compound & space group & system & theory & remark & result \\
\hline
cubic FeRh (100)/cubic SrS (100) & - & - & ML-r2SCAN+rVV10 with HSE06 band edges & this method failed a lab check & n-type SBH 0.7 eV \\
Sc3PaNb2O12 & Pbcn, no. 60 & zirconium dopant on a scandium site (ZrSc) & an ML model of the study of a defect (r2SCAN, against HSE06's band edges, with one trapped carrier's self-interaction removed) & further charges may be stable & defect formation energy E_f (E_F at midgap, most favorable chemical potentials) -1.2 eV \\